Estimates, from a fitted model

For each compound: ML-estimated Debye temperature [K]; ML-estimated volume per atom [Å³]; ML-estimated formation enthalpy [eV/atom]; ML-estimated thermal conductivity [W/(m K)]
Co₀.₈₉Ni₀.₁₁ 449 11.2 -0.02 103
Mg1 O6 Pd1 Sr3 443 13.4 -2.5 2.29
Re0.7Mo0.3 357 15.0 0.03 19.4
Nb1 Pd2 Si1 230 14.8 -0.60 9.7
As1 Fe1 O1 Y1 340 15.8 -2.0 3.98
Ba₂CuS₀.₁₈W₀.₈₂O₆ 333 13.5 -2.5 2.06
Ni3Ge2 (P63/mmc) 375 12.5 -0.32 15.8
Ca1 Na1 P1 409 23 -1.0 3.47
C1 Co1 Ti2 547 12.3 -0.59 26.0
Re₀.₈₂Mo₀.₁₈ 360 14.9 0.02 27.7
Lu1 O1 349 13.1 -3.1 26.0
CaHgGa3 259 21 -0.37 31.4
SbPd2Ge 220 17.7 -0.47 20.1
Ag16 Ba1 Cd1 209 18.9 -0.07 68
Mo1 Pt1 Ti1 (No. 229) 329 15.5 -0.55 12.5
As1 Ga6 S4 284 21 -0.8 4.38
Fe2 K2 S4 Se3 Yb2 198 25 -1.4 1.39
Ga2 In1 Mo2 349 16.7 -0.10 5.9
Ag1 Rb1 S1 178 27 -0.79 0.81
Re1 Zr2 266 20 -0.27 18.9
Eu1 Ga6 256 21 -0.36 8.5
Tb2Sb4PdRh2 225 21 -0.9 7.7
Re3 Si7 554 12.9 -0.27 39.7
Nb₀.₂Hf₀.₈ 159 21 -0.04 16.1